## orthorhombic CdDy₂S₄ in No. 62
ML-DFT (r2SCAN) results
static dielectric constant ε_0: 14

## monoclinic AgAlSSe in No. 9
ML-r2SCAN and r2SCAN+rVV10 results
static dielectric constant ε_0: 8

## triclinic O₇RaSe₂ in No. 2
ML-DFT (r2SCAN) results
static dielectric constant ε_0: 7

## monoclinic NbO₂F (niobium dioxide fluoride) in No. 9
ML-DFT (r2SCAN) results
static dielectric constant ε_0: 49

## trigonal BiLa₃Ni₂O₁₂Ti₂ in No. 164
ML-r2SCAN+U and HSE06 results
static dielectric constant ε_0: 56

## Ca2Mo3P2Au2O14 in I-42m
ML-r2SCAN+D4 results
static dielectric constant ε_0: 11

## orthorhombic AlBeMoO₄ in No. 33
ML-r2SCAN+U, with HSE06's ε∞ results
static dielectric constant ε_0: 9

## tetragonal CdMgSe₄Sn in No. 82
ML-r2SCAN and r2SCAN+rVV10 results
static dielectric constant ε_0: 9